Estimates for ideal, clean interfaces

Q: What does surrogate r²SCAN+rVV10 give for TaRu (101) on top of Hf5Te4 (110)?
A: The W_sep is 2.3 J/m2.

Task: estimate the surrogate r²SCAN+rVV10 result for B (11-20) on top of Ca3SnO (100).
Answer: W_sep 1.3 J/m2

Q: What does surrogate r²SCAN+rVV10 give for Pmmn RuB2(001) on Im-3m Mo(100)?
A: The W_sep is 4.4 J/m2.

Q: What does surrogate r²SCAN+rVV10 give for LaZn5 (10-10) on top of Pd7Se4 (110)?
A: The W_sep is 3.1 J/m2.